A machine-learned model estimated all of the following values to approximate the stated functional; they are not calculations or measurements. Some random noise has been added.

Note on Ga at a site normally held by Si where Os (hcp) meets Si(110) (remark: an idealized interface): bulk-to-interface transfer energy (dopant energy at the best interface site minus that in the semiconductor) with estimated r2SCAN is -0.6 eV.
Entry for an interface holding an amount of C equivalent to 0.44 ML between Cu(111) and Cu2O(111) (cuprite structure) (remark: not checked against measurements): estimated r2SCAN interfacial work of separation (both surfaces relaxed, impurity retained by the one that binds it more strongly) = 0.9 J/m².
Method: estimated HSE06; property: complex binding energy (sum of the two neutral formation energies minus that of the neutral pair); structure: one Cl atom in place of a host O atom and Te on the O sublattice in adjacent positions in the rutile GeO2 lattice; value: -0.6 eV.
We report the estimated HSE06 pair binding energy (neutral charge states, negative if unbound) for a complex of the Sb_Ca substitutional defect and an extra Ru atom between lattice sites at nearest-neighbour separation in fluorite CaF2 as about 2.0 eV.
System: an interstitial Mn atom at the buried interface of HfOs-covered Si(110) (remark: an idealized interface); functional: estimated r2SCAN; best-site segregation energy (interface minus semiconductor interior): about -3.16 eV.
The interfacial work of separation that estimated r2SCAN assigns to an interface holding B impurities at 8.9e14 cm⁻² between Sn(100) and Ni2Si(210) (Co2Si structure) (remark: not checked against measurements) is about 1.1 J/m².
Question: For the Pt(001)/O-ended PdCoO2(0001) (delafossite structure) interface after the addition of 0.55 ML of Mg (remark: not checked against measurements), what is the relaxed separation energy per unit area in estimated r2SCAN? Answer: 2.7 J/m2.
Checked the estimated HSE06 pair binding energy for the nearest-neighbour configuration of the H_i defect and Zn at an interstitial site in silicon (remark: all defects neutral) and got 1.08 eV.
For a single Li interstitial at the interface of Si(110) with an overlayer of Zr3Cu4Si2 (remark: an idealized interface), estimated r2SCAN gives the energy of segregation (dopant at the optimal interface site minus dopant in the semiconductor) as -1.1 eV.
For a system consisting of Pt(001) on monoclinic tungsten trioxide-type WO3(001) with N impurities at 8.3e14 cm⁻² where the two meet (remark: this method failed a lab check: a work of adhesion's change between two substrates), the estimated r2SCAN+rVV10 work of separation is 0.43 J/m².
Using estimated r2SCAN, we find that the interfacial dopant segregation energy for substitutional N on the Ge site at the interface of Ir2Si (Co2Si type) on Ge(001) (remark: an idealized interface) is -1.12 eV.
The predicted defect-defect binding energy for the Ru-on-Si substitution as a nearest neighbour of substitutional Cl on the Si site in silicon (remark: all defects neutral), using estimated HSE06, is 2.2 eV.
For a system consisting of a single Na interstitial as a nearest neighbour of B at an interstitial site in rhombohedral LaAlO3, the estimated HSE06 pair binding energy (neutral charge states, negative if unbound) is 0.9 eV.
Estimated trap binding energy (last interstitial only, all species neutral, positive if trapped) for one Pd atom in an interstitial position held at the Ga4V complex in Ge (Fd-3m) (estimated HSE06): 3.17 eV.
At the estimated HSE06 level, the neutral-pair binding energy (positive when the pair is more stable than its separate neutral parts) for the 1NN complex of one N atom in an interstitial position with substitutional Be on the Ge site in SiGe, ordered as zinc blende (the real alloy is random) is 2.45 eV.
Going by estimated r2SCAN+rVV10, the work of adhesion (energy per area to part the interface into relaxed surfaces, leaving the impurity where the energy is lower) for an interface holding 5.9 C atoms per square nanometre between Au(001) and W2C(101) (ζ-Fe2N structure) (remark: this method has passed no lab check, and failed one on pairs that react) should be 1.7 J/m².
The segregation energy obtained with estimated r2SCAN for one C atom in an interstitial position in the interfacial region of Mo3Ge/Si(110) (remark: an idealized interface) is -2.0 eV.
